Estimates for ideal, clean interfaces

## Pm$\bar{3}$m SrMg(110)/Fm$\bar{3}$m Co(100) interface
surrogate r2SCAN+rVV10 results
work of separation W$_{sep}$: 2.32 J/m²

## Pm$\bar{3}$m TiRe(111)/P6$_3$/mmc InSe(0001) interface
surrogate r2SCAN+rVV10 results
remark: this method failed a lab check: work of separation
work of separation W$_{sep}$: 2.02 J/m²

## C2/m As$_2$Te$_3$(001)/R$\bar{3}$m KTbS$_2$(10$\bar{1}$1) interface
surrogate r2SCAN+rVV10 results
work of separation W$_{sep}$: 0.4 J/m²

## I$\bar{4}$2d CuInTe$_2$(110)/F$\bar{4}$3m BN(110) interface
surrogate r2SCAN+rVV10 results
work of separation W$_{sep}$: 0.31 J/m²

## Fm$\bar{3}$m Rh$_2$P(100)/Pm$\bar{3}$m HfRu(111) interface
surrogate r2SCAN+rVV10 results
work of separation W$_{sep}$: 4.83 J/m²

## Pm$\bar{3}$m TaIr$_3$(110)/Fd$\bar{3}$m Si(100) interface
surrogate r2SCAN+rVV10 results
remark: this method failed a lab check: work of separation
work of separation W$_{sep}$: 4.87 J/m²

## Cmcm HfTe$_5$(010)/R$\bar{3}$m NaTmS$_2$(0001) interface
surrogate r2SCAN+rVV10 results
remark: this method failed a lab check: work of separation
work of separation W$_{sep}$: 0.38 J/m²

## Im$\bar{3}$m Li(111)/P6/mmm LaGa$_2$(10$\bar{1}$2) interface
surrogate r2SCAN+rVV10 results
work of separation W$_{sep}$: 1.82 J/m²

## I4/mmm NbGa3(112) on R-3m Y2C(10-14)
surrogate r2SCAN+rVV10 results
work of separation W$_{sep}$: 2.34 J/m²

## P6$_3$/mmc Tm(10$\bar{1}$1)/P6/mmm SrPd$_5$(10$\bar{1}$0) interface
surrogate r2SCAN+rVV10 results
work of separation W$_{sep}$: 4.39 J/m²

## Pnma FeB(001) on Fm-3m Cu(110)
surrogate r2SCAN+rVV10 results
work of separation W$_{sep}$: 2.91 J/m²

## I4/mmm Pa(110) on R-3m NaHoS2(10-14)
surrogate r2SCAN+rVV10 results
remark: this method failed a lab check: work of separation
work of separation W$_{sep}$: 1.93 J/m²

## P$\bar{3}$m1 Ni$_2$In$_3$(01$\bar{1}$1)/I4$_1$/amd MoB(001) interface
surrogate r2SCAN+rVV10 results
work of separation W$_{sep}$: 2.65 J/m²

## I4/mcm CuAl$_2$(110)/Cmc2$_1$ Si$_2$N$_2$O(010) interface
surrogate r2SCAN+rVV10 results
remark: this method failed a lab check: work of separation
work of separation W$_{sep}$: 2.43 J/m²

## Im$\bar{3}$m W(110)/I4/mmm MoSi$_2$(101) interface
surrogate r2SCAN+rVV10 results
work of separation W$_{sep}$: 4.57 J/m²

## Fm$\bar{3}$m Rh(111)/R$\bar{3}$m RbLuS$_2$(10$\bar{1}$4) interface
surrogate r2SCAN+rVV10 results
remark: this method failed a lab check: work of separation
work of separation W$_{sep}$: 1.35 J/m²

## P$\bar{6}$m2 NbN(10$\bar{1}$1)/P2$_1$/m PbTi$_3$O$_7$(100) interface
surrogate r2SCAN+rVV10 results
remark: this method failed a lab check: work of separation
work of separation W$_{sep}$: 2.15 J/m²

## C2/m Nb$_6$C$_5$(11$\bar{1}$)/Cmcm CaSO$_4$(001) interface
surrogate r2SCAN+rVV10 results
remark: this method failed a lab check: work of separation
work of separation W$_{sep}$: 0.82 J/m²

## R$\bar{3}$m Sb(0001)/Fm$\bar{3}$m CeO$_2$(111) interface
surrogate r2SCAN+rVV10 results
remark: this method failed a lab check: work of separation
work of separation W$_{sep}$: 0.37 J/m²

## Fm$\bar{3}$m NaCl(100)/Fm$\bar{3}$m MnSe(100) interface
surrogate r2SCAN+rVV10 results
work of separation W$_{sep}$: 0.68 J/m²

## I$\bar{4}$2m V$_3$S(100)/P6$_3$mc BeO(11$\bar{2}$0) interface
surrogate r2SCAN+rVV10 results
remark: this method failed a lab check: work of separation
work of separation W$_{sep}$: 1.38 J/m²

## I4/mcm Nb$_5$Si$_3$(101)/R$\bar{3}$c Cr$_2$O$_3$(01$\bar{1}$2) interface
surrogate r2SCAN+rVV10 results
remark: this method failed a lab check: work of separation
work of separation W$_{sep}$: 2.87 J/m²

## P2$_1$3 CoSi(111)/Pnnm InS(101) interface
surrogate r2SCAN+rVV10 results
remark: this method failed a lab check: work of separation
work of separation W$_{sep}$: 2.15 J/m²

## I4/mmm NbGa$_3$(101)/Im$\bar{3}$m Ta(110) interface
surrogate r2SCAN+rVV10 results
work of separation W$_{sep}$: 3.93 J/m²